Neural-network predictions for known or invented materials.

ML-r²SCAN run on cobalt-zirconium-iron metallic glass (67 at.% Co, 19 at.% Zr and 14 at.% Fe) (remark: a learned potential made the glass) finished: formation energy = -0.03 eV/atom
ML-r2SCAN+rVV10 run on a-Sr-Hf-O (cation ratio Sr:Hf = 55:45) (remark: a learned potential made the glass) finished: formation energy = -3.48 eV/atom
ML-r2SCAN+rVV10 run on amorphous Sn63Ge29W8 oxide (remark: a learned potential made the glass) finished: formation energy = -1.73 eV/atom
ML-r2SCAN+rVV10 run on a-B-Si-Hf-O (cation ratio B:Si:Hf = 75:17:8) (remark: a learned potential made the glass) finished: formation energy = -2.71 eV/atom
ML-r2SCAN+rVV10 run on amorphous As80Sn13Ge7 oxide (remark: a learned potential made the glass) finished: formation energy = -1.53 eV/atom
ML-r2SCAN+rVV10 run on a-Si-Al-Ti-B-O (cation ratio Si:Al:Ti:B = 40:26:24:10) (remark: a learned potential made the glass) finished: formation energy = -3.03 eV/atom
ML-r2SCAN+rVV10 run on a-La-Si-O (cation ratio La:Si = 52:48) (remark: a learned potential made the glass) finished: formation energy = -3.46 eV/atom
ML-r²SCAN run on iron-germanium metallic glass (65 at.% Fe and 35 at.% Ge) (remark: a learned potential made the glass) finished: formation energy = 0.09 eV/atom
ML-r2SCAN+rVV10 run on amorphous yttrium-silicon-hydrogen (58 at.% Y, 31 at.% Si and 11 at.% H, ρ = 1.916 g/cm³) (remark: a learned potential made the glass) finished: formation energy = -0.51 eV/atom
ML-r²SCAN run on cobalt-boron-carbon metallic glass (70 at.% Co, 24 at.% B and 6 at.% C) (remark: a learned potential made the glass) finished: formation energy = 0.07 eV/atom
ML-r2SCAN+rVV10 run on amorphous Mg-doped In₂O₃ (11 cation % Mg) (remark: a learned potential made the glass) finished: formation energy = -1.87 eV/atom
ML-r2SCAN+rVV10 run on a-Hf₁₉.₅Sc₁₈O₅₅.₆N₆.₉ (remark: a learned potential made the glass) finished: formation energy = -3.53 eV/atom
ML-r2SCAN+rVV10 run on a-Si₃₃Sr₅.₁Al₄.₂O₁₇.₉N₃₉.₈ (remark: a learned potential made the glass) finished: formation energy = -1.70 eV/atom
ML-r2SCAN+rVV10 run on amorphous Ta53P31Ge16 oxide (remark: a learned potential made the glass) finished: formation energy = -2.63 eV/atom
ML-r2SCAN+rVV10 run on amorphous germanium-antimony-selenium (21 at.% Ge, 43 at.% Sb and 36 at.% Se) (remark: a learned potential made the glass) finished: formation energy = -0.05 eV/atom
ML-r2SCAN+rVV10 run on a-Si-Nb-Hf-O (cation ratio Si:Nb:Hf = 58:29:13) (remark: a learned potential made the glass) finished: formation energy = -3.01 eV/atom
ML-r2SCAN+rVV10 run on amorphous lithium-selenium (18 at.% Li and 82 at.% Se) (remark: a learned potential made the glass) finished: formation energy = -0.14 eV/atom
ML-r2SCAN+rVV10 run on amorphous antimony-selenium-sulfur (44 at.% Sb, 50 at.% Se and 6 at.% S) (remark: a learned potential made the glass) finished: formation energy = -0.17 eV/atom
ML-r2SCAN+rVV10 run on a-(Si₀.₈₅Zr₀.₁₅)O₂ (remark: a learned potential made the glass) finished: formation energy = -3.05 eV/atom
ML-r2SCAN+rVV10 run on a-Si₁₉.₄Al₁₄.₇B₄.₇O₄₇.₇N₁₃.₅ (remark: a learned potential made the glass) finished: formation energy = -2.51 eV/atom
ML-r2SCAN+rVV10 run on amorphous Ba42Ti30W28 oxide (remark: a learned potential made the glass) finished: formation energy = -3.02 eV/atom
ML-r2SCAN+rVV10 run on amorphous In43Ga34Zn23 oxide (remark: a learned potential made the glass) finished: formation energy = -1.81 eV/atom
ML-r2SCAN+rVV10 run on amorphous Ag56Se12Te32 (remark: a learned potential made the glass) finished: formation energy = -0.02 eV/atom
ML-r2SCAN+rVV10 run on amorphous aluminum-nitrogen (84 at.% Al and 16 at.% N, ρ = 2.238 g/cm³) (remark: a learned potential made the glass) finished: formation energy = -0.19 eV/atom